InPd2Lu6 (space group Immm) was studied in ML-DFT-r2SCAN, where its volume equals 24.6 Å³/atom.